At the ML-DD-RSH-CAM level, a fluorine vacancy defect in BaNbF7 (barium niobium fluoride) in Pa-3, #205 (remark: further charges may be stable) shows an ε(0/-1) − Ev of 9.09 eV. At the ML-r²SCAN+rVV10 with HSE06 band edges level, fluorine-site sulfur in CaV2F12 (calcium vanadium fluoride) in P-1, #2 (remark: further charges may be stable) shows an ε(0/-1) − Ev of 4.74 eV. At the ML-r²SCAN with HSE06 band edges level, Sb on Ca's site in Ca3Al2O6 in C2/m (remark: further charges may be stable) shows an ε(0/-1) − Ev of 3.84 eV. At the ML-DD-RSH-CAM level, uranium-site scandium in Rb2UO4 (rubidium uranium oxide) in I4/mmm, #139 (remark: further charges may be stable) shows an ε(0/-1) − Ev of 2.85 eV. According to ML-r²SCAN+rVV10 with HSE06 band edges, tellurium-site nitrogen in ordered Hg0.25Cd0.75Te in Amm2, #38 (remark: further charges may be stable) has an ε(0/-1) − Ev of 0.02 eV. At the ML-DFT-HSE06 level, germanium-site gallium in ordered Ge0.5Si0.5S2 in I-4, #82 (remark: further charges may be stable) shows an ε(0/-1) − Ev of 0.66 eV. At the ML-DD-RSH-CAM level, Nb on Zr's site in CaZrO3 in Pnma (remark: further charges may be stable) shows an ε(0/-1) − Ev of 5.65 eV. At the ML-DD-RSH-CAM level, arsenic-site nickel in GeSi2As3 in C2/m, #12 (remark: further charges may be stable) shows an ε(0/-1) − Ev of 0.41 eV.